We used a machine-learned model to estimate what the named method would give for every value below; these are not calculations or measurements. Some random noise has been added.

In ML-estimated HSE06, the binding energy (energy released when two neutral defects form a neutral pair) associated with Mo at a site normally held by Y and As substituting for Y on neighbouring sites in bixbyite Y2O3 is 0.96 eV.
Applied to a complex of interstitial Ru and Li occupying one In site at nearest-neighbour separation in In0.5Ga0.5As, with In and Ga in alternate (001) planes (the real alloy is mostly random), ML-estimated HSE06 gives the association energy (energy released on pairing, with all species neutral) as about 1.6 eV.
The short answer is that the ML-estimated HSE06 pair binding energy for the Si-on-O substitution next to Co at an interstitial site in BeO (remark: all defects neutral) is about 5.7 eV.
When the first-neighbour pair formed by an empty As lattice site and Bi at a site normally held by Ga in InGaAs2 (P-4m2) is treated with ML-estimated HSE06, the binding energy (cost of moving the two defects far apart, all species neutral) is 2.2 eV.
The ML-estimated HSE06 value of the pairwise binding energy for an interstitial C atom directly beside an extra N atom between lattice sites in rock-salt MgO (remark: all defects neutral) is 3.5 eV.
In the case of the first-neighbour pair formed by substitutional Ca on the Si site and Br at a site normally held by C in 3C-SiC, the association energy (energy released on pairing, with all species neutral) from ML-estimated HSE06 is 3.70 eV.
For quartz-type GeO2 containing As occupying one O site and an extra W atom between lattice sites as nearest neighbours, the ML-estimated HSE06 pairing energy (isolated neutral defects minus neutral pair, positive if bound) is about 2.8 eV.
ML-estimated HSE06 puts the binding energy (drop in energy from two distant neutral defects to one neutral pair) for Pt occupying one Cu site with a vacant Cu site as its nearest neighbour in Cu2O (Pn-3m) at 1.47 eV.
With the ML-estimated HSE06 functional, the neutral-pair binding energy for HfZrO4 containing one Cu atom in place of a host Hf atom and a single Al interstitial as nearest neighbours works out to 6.9 eV.
Note on the 1NN complex of a single Sc adatom with an adsorbed Na atom in monolayer MoTe2 (remark: all defects neutral): pairwise binding energy with ML-estimated HSE06 is 1.6 eV.
For the complex binding energy (sum of the two neutral formation energies minus that of the neutral pair) of an interstitial Hf atom and Sb at a site normally held by O on neighbouring sites in SrTiO3 (I4/mcm), ML-estimated HSE06 yields about 2.7 eV.
The entry for the nearest-neighbour pair of one Ga atom in place of a host In atom and an extra Co atom between lattice sites in zinc-blende InP (remark: all defects neutral) records the ML-estimated HSE06 defect-pair binding energy as about 0.8 eV.
In ML-estimated HSE06, the defect-pair binding energy (all species neutral, positive for attraction) associated with a single Fe interstitial adjacent to La occupying one C site in C is 5.69 eV.
Next is the 1NN complex of Ga at a site normally held by Ti with a single Ge atom replacing Ti in rutile TiO2, where ML-estimated HSE06 puts the neutral complex binding energy at 0.5 eV.
This section concerns the 1NN complex of interstitial Ru with Si occupying one O site in α-Al2O3, whose defect-pair binding energy (all species neutral, positive for attraction) in ML-estimated HSE06 is about 5.33 eV.
Entry for the Cd-on-Ga substitution paired with interstitial Co at nearest-neighbour distance in zinc-blende GaP: ML-estimated HSE06 binding energy (cost of moving the two defects far apart, all species neutral) = 2.3 eV.
